Crystal  Symmetry  Case  Method  Energy cost of swapping two nearby atoms [eV]
ordered RbTa0.125Nb0.875O3  R3  (Nb_Ta + Ta_Nb) defect complex, charge: 0  ML-DFT-r2SCAN  -0.06
Cd2SiO4  I4/mmm  (Si_Cd + Cd_Si) defect complex, charge: 0  ML-DFT-r2SCAN  4.48
ZrSnO4  P2/c  Zr and Sn on each other's sites, charge: 0  ML-r2SCAN+U  0.14
SmCa3O6  R-3  (Ca_Sm + Sm_Ca) defect complex, charge: 0  ML-DFT-r2SCAN  0.07
W2TiO8  P213  (W_Ti + Ti_W) defect complex, charge: 0  ML-DFT-r2SCAN  1.75
Bi5PS6  C2/m  Bi and P on each other's sites, charge: 0  ML-r2SCAN+rVV10  0.19
Pd3Hf8  P-1  (Pd_Hf + Hf_Pd) defect complex, charge: 0  ML-DFT-r2SCAN  1.42
RhVB3  Cmcm  one rhodium and one vanadium atom with their lattice sites swapped, charge: 0  ML-DFT-r2SCAN  2.23
Ba3NdRu2O9  P63/mmc  Ba and Nd on each other's sites, charge: 0  ML-DFT-r2SCAN  2.49
Pd5La  P6/mmm  (Pd_La + La_Pd) defect complex, charge: 0  ML-DFT-r2SCAN  3.53
Ru21IrHf2O48  Immm  (Ru_Ir + Ir_Ru) defect complex, charge: 0  ML-DFT-r2SCAN  -0.13
Rh2PtSr  Cmcm  (Rh_Pt + Pt_Rh) defect complex, charge: 0  ML-DFT-r2SCAN  0.14
TiNb  Fd-3m  Ti and Nb on each other's sites, charge: 0  ML-DFT-r2SCAN  -0.12
Y2Ge2Bi2W2O15  P21  Bi and Ge on each other's sites, charge: 0  ML-DFT-r2SCAN  2.15
Rh3YB2  P6/mmm  (Rh_Y + Y_Rh) defect complex, charge: 0  ML-DFT-r2SCAN  3.74
AuNb3  Pm-3n  (Nb_Au + Au_Nb) defect complex, charge: 0  ML-DFT-r2SCAN  0.46
ZnSiO3  Pnma  (Zn_Si + Si_Zn) defect complex, charge: 0  ML-DFT-r2SCAN  1.63
MnSi2  Cmce  (Mn_Si + Si_Mn) defect complex, charge: 0  ML-DFT-r2SCAN  3.24
MgCu2-type Rh2Ba  -  (Ba_Rh + Rh_Ba) defect complex, charge: 0  ML-DFT-r2SCAN  3.17
OCuGe3  Cmmm  (Ge_Cu + Cu_Ge) defect complex, charge: 0  ML-DFT-r2SCAN  1.07
CaSnP2O8  C2/m  (Ca_Sn + Sn_Ca) defect complex, charge: 0  ML-DFT-r2SCAN  3.03
ordered Sn0.5Si0.5O2  I41md  (Si_Sn + Sn_Si) defect complex, charge: 0  ML-DFT-r2SCAN  0.15
Zr5ON4  Immm  N and O on each other's sites, charge: 0  ML-DFT-r2SCAN  -0.27
Pr2BaSb3Se7  R-3m  (Sb_Se + Se_Sb) defect complex, charge: 0  ML-r2SCAN+rVV10  0.95
LaCsGe  Pnma  (Ge_La + La_Ge) defect complex, charge: 0  ML-DFT-r2SCAN  3.34
Ra3Se2O7  Ccce  (Se_Ra + Ra_Se) defect complex, charge: 0  ML-DFT-r2SCAN  4.35
BaAc9Ge2Se8  P4/nmm  Ac and Ge on each other's sites, charge: 0  ML-DFT-r2SCAN  5.32
CoAuSc  P-62m  (Au_Co + Co_Au) defect complex, charge: 0  ML-DFT-r2SCAN  0.27
Ru2W3V4  P-3m1  one ruthenium and one vanadium atom with their lattice sites swapped, charge: 0  ML-DFT-r2SCAN  0.43
FeInF4  C2/c  (Fe_In + In_Fe) defect complex, charge: 0  ML-DFT-r2SCAN  1.52
ordered CuTe0.2S0.8  I4/mmm  (S_Te + Te_S) defect complex, charge: 0  ML-DFT-r2SCAN  0.14
W12Ir  Im-3  (W_Ir + Ir_W) defect complex, charge: 0  ML-DFT-r2SCAN  0.60